Within ML-r2SCAN+rVV10 with HSE06 band edges, the pyrite-type CuS2(100)/perovskite CaSnO3(010) interface (remark: this method failed a lab check) is found to have an electron barrier of 2.17 eV.
CsKPdS4 [P21/m] was studied in ML-r2SCAN+rVV10, where its formation energy equals -0.82 eV/atom.
Within ML-DFT (r2SCAN), Nb2PdSi2 [Immm, no. 71] is found to have a formation energy of -0.71 eV/atom.
Ba2Ti3O8 [C2/m] was studied in ML-r2SCAN, quasi-harmonic to first order, where its mean linear thermal expansion at 300 K by r2SCAN equals 11.2 10⁻⁶/K.
The (100) surface of Ni7Ti [Fm-3m] was studied in ML-DFT (r2SCAN), where its surface energy equals 2.56 J/m2.
Rb2TcIBr5 [I4mm, no. 107] was studied in ML-r2SCAN+rVV10, where its hole mass equals 1.51 m_e.
Ag6AuBi [P-6m2, no. 187] was studied in ML-DFT (r2SCAN), where its bulk modulus equals 94 GPa.
Within ML-DFT (r2SCAN), ZnSc2F8 [C2/m] is found to have an electron effective mass of 4.0 m_e.
Within ML-DFT (r2SCAN), Ba2Ca7Sn7NF29 [Pnma, no. 62] is found to have a predicted band gap of 3.10 eV.
Within ML-r2SCAN with hybrid band edges, amorphous La2Te3 on GaP (remark: a learned potential made the glass; this method failed a lab check) is found to have an electron barrier of 0.83 eV.
amorphous silicon aluminum titanium oxide (Si0.82Al0.12Ti0.06O1.94) was studied in ML-hybrid DFT (HSE06) (remark: a learned potential made the glass), where its predicted gap with tail states equals 4.95 eV.
amorphous Se-Al-S (21 at.% Al and 11 at.% S, balance Se) was studied in ML-r2SCAN+D3 (remark: a learned potential made the glass), where its predicted gap without tail states equals 1.54 eV.